Surrogate-model predictions

| Crystal | Functional | Remark | Work of separation [J/m²] |
|---|---|---|---|
| orthorhombic PtGe2(010)/orthorhombic CaH2(011) | ML-r²SCAN+rVV10 | this method failed a lab check: work of separation | 1.32 |
| cubic ThSe(100)/rhombohedral KYS2(10-14) | ML-r²SCAN+rVV10 | this method failed a lab check: work of separation | 1.07 |
| hexagonal Hf3Al3C5(0001)/cubic AlP(111)A | ML-r²SCAN+rVV10 | this method failed a lab check: work of separation | 1.66 |
| Pm-3m CuAu3(110) on Pmc21 AlGaN2(100) [wurtzite (11-20)] | ML-r²SCAN+rVV10 | this method failed a lab check: work of separation | 1.94 |
| TiSi2(010) (Cmcm)/cubic Si(100) | ML-r²SCAN+rVV10 | this method failed a lab check: work of separation | 2.33 |
| tetragonal CuAl2(110)/cubic Ni3Si(100) | ML-r²SCAN+rVV10 | - | 4.73 |
| Pb(001) on Na2O(110) | ML-r²SCAN+rVV10 | this method failed a lab check: a work of adhesion's change between two substrates | 0.66 |
| Pm-3m LaZn(110) on P63/mmc Ti3AlC2(0001) | ML-r²SCAN+rVV10 | - | 2.7 |
| Fm-3m HfN(100) on Im-3m Fe(100) | ML-r²SCAN+rVV10 | - | 2.74 |
| orthorhombic CaTi2O4(001)/rhombohedral CuRhO2(11-20) | ML-r²SCAN+rVV10 | this method failed a lab check: work of separation | 2.74 |
| orthorhombic Pb3O4(100)/trigonal La2O3(0001) | ML-r²SCAN+rVV10 | - | 0.85 |
| AgMg(110) on SrHfO3(001) | ML-r²SCAN+rVV10 | this method failed a lab check: a work of adhesion's change between two substrates | 1.29 |
| tetragonal Hf2Si(001)/tetragonal MgF2(100) | ML-r²SCAN+rVV10 | this method failed a lab check: work of separation | 0.99 |
| cubic LuS(100)/tetragonal SrWO4(001) | ML-r²SCAN+rVV10 | this method failed a lab check: work of separation | 1.38 |
| cubic Cs(111)/hexagonal WS2(0001) | ML-r²SCAN+rVV10 | this method failed a lab check: work of separation | 0.55 |
| trigonal Ta2C(01-11)/cubic ScAl3(111) | ML-r²SCAN+rVV10 | - | 3.02 |
| cubic NbO(110)/orthorhombic Sr2GeSe4(010) | ML-r²SCAN+rVV10 | this method failed a lab check: work of separation | 1.57 |
| tetragonal Mo3B2(100)/TaN(10-10) (P-62m) | ML-r²SCAN+rVV10 | - | 4.49 |
| hexagonal WC(10-10)/orthorhombic PbZrO3(011) | ML-r²SCAN+rVV10 | this method failed a lab check: work of separation | 1.18 |
| hexagonal TiB2(0001)/trigonal Ti2O(0001) | ML-r²SCAN+rVV10 | - | 8.88 |
| P4/mmm MnIr(101) on P63/mmc Ho(10-10) | ML-r²SCAN+rVV10 | - | 3.44 |
| P-3m1 Ho2O2Se(0001) on Pnma CaZrO3(100) | ML-r²SCAN+rVV10 | - | 1.5 |
| P63mc ZnO(10-10) on Fm-3m SrSe(100) | ML-r²SCAN+rVV10 | - | 0.9 |
| hexagonal Hf2S(10-12)/tetragonal Ag2BaGeS4(001) | ML-r²SCAN+rVV10 | this method failed a lab check: work of separation | 2.74 |
| hexagonal Os(10-10)/monoclinic HfO2(11-1) | ML-r²SCAN+rVV10 | this method failed a lab check: work of separation | 1.72 |
| cubic LiZnP(110)/monoclinic LaVO4(010) | ML-r²SCAN+rVV10 | - | 1 |
| monoclinic NbAs2(20-1)/tetragonal Ta2Se(001) | ML-r²SCAN+rVV10 | - | 0.63 |
| cubic Au(111)/cubic ScPd3(111) | ML-r²SCAN+rVV10 | - | 3.01 |
| cubic NbIr3(111)/cubic BaF2(111) | ML-r²SCAN+rVV10 | this method failed a lab check: work of separation | 0.83 |
| P4/mbm V3B2(100) on P63/mmc Be(10-11) | ML-r²SCAN+rVV10 | - | 4.54 |
| I4/mcm CoSn2(100) on Pmmn Cu3Sn(001) | ML-r²SCAN+rVV10 | - | 1.45 |
| Pnma NiGe(101) on P4/mmm PdHg(101) | ML-r²SCAN+rVV10 | - | 2.24 |